Surrogate-model predictions for real and hypothetical materials

ML-r2SCAN+rVV10 run on ordered CdTe0.25S0.75 (space group P-43m), (100) slab finished: surface energy = 0.58 J/m2